Compound, Symmetry, Case, Method, Remark, Result
Fe2CuPd22Pt3Au12, P-1, -, ML-r2SCAN meta-GGA, -, speed of sound (longitudinal) 4.04 km/s
GdAuPd4Sn2, R-3m, -, ML-r2SCAN meta-GGA, -, ε_2 at 1.5 eV excluding the intraband (Drude) term 13.5
Nb6MoRu, I4/mmm, -, ML-r2SCAN meta-GGA, -, 33 component of the elastic stiffness tensor in Voigt notation 335 GPa
CaY6S8, R3m, -, ML-r2SCAN+rVV10, -, intensity reflection coefficient at 450 nm 5.0 %
Fe5CrSi2, P-4m2, -, ML-r2SCAN meta-GGA, -, density 7.20 g/cm3
Te3Si5, Cmcm, -, ML-r2SCAN meta-GGA, -, minimum lattice thermal conductivity 0.498 W m-1 K-1
BaSe2, Immm, -, ML-r2SCAN+rVV10, -, n-type DOS effective mass 1.31 m₀
CdGeP2, I-42d, "Al replacing Ge (Al_Ge), in the growth that favours it most", ML-r2SCAN with HSE06 band edges, further charges may be stable, formation energy E_f of the defect with charge -1 for a Fermi level at the top of the valence band 0.88 eV
Gd2Ga12Fe3Pt3, P4/mmm, -, ML-r2SCAN meta-GGA, -, DOS at the Fermi level 0.344 per eV per atom
Ti8V12Co3Ni, R3m, -, ML-r2SCAN meta-GGA, -, −ε′/ε″ (633 nm) 0.14
RhGa5Au6, Immm, -, ML-r2SCAN meta-GGA, -, intensity reflection coefficient at 550 nm 68.5 %
H14C11IN3, P21, -, ML-r2SCAN+rVV10, -, density of states effective mass of holes 9.7 m₀